All results below come from a machine-learned surrogate that estimates what the named method would give; none is a calculation or measurement. Some random noise has been added.

Result for a layer of RuAl(110) on a substrate of Sr-ended SrZrO3(101) (orthorhombic perovskite structure) with H impurities at 1.2e15 cm⁻² sandwiched between them (remark: this method failed a lab check: a work of adhesion's change between two substrates), estimated r2SCAN+rVV10 level, relaxed adhesion energy (work per area to split the interface, minimized over which surface keeps the impurity): 1.10 J/m².
We report the estimated r2SCAN relaxed separation work (lower of the values for leaving the impurity on the film or on the substrate) for CoAl(110) in contact with Ta-ended TaN(10-11) (tungsten carbide structure) across an interface containing 1.2e15 atoms/cm² of C (remark: not checked against measurements) as about 3.1 J/m².
We consider the La(001)-on-Nb2C(01-11) (anti-CdI2 structure) interface carrying Zr impurities at 9.4e14 cm⁻² (remark: this method has passed no lab check, and failed one on pairs that react), for which the estimated r2SCAN+rVV10 relaxed interfacial work of separation is 2.1 J/m².
With estimated r2SCAN+rVV10, the work of adhesion (energy per area to part the interface into relaxed surfaces, leaving the impurity where the energy is lower) for a film of Cu(001) on HfSiO4(101) (zircon structure) with 2.6e14 Cl atoms per square centimetre at the interface (remark: this method failed a lab check: a work of adhesion's change between two substrates) is 0.71 J/m2.
What does estimated r2SCAN+rVV10 give for the relaxed separation work (lower of the values for leaving the impurity on the film or on the substrate) of Ag(001) on MgF2(110) (rutile structure) with 7.1e14 B atoms per square centimetre trapped beneath the film (remark: this method failed a lab check: a work of adhesion's change between two substrates)? 0.4 J/m².
